Machine-learning estimates, not calculations

When P6/mmm MgB2(10-11) on Fd-3m Pd13Te3(111) is calculated with ML-predicted r2SCAN+rVV10, the work of separation is 3.1 J/m².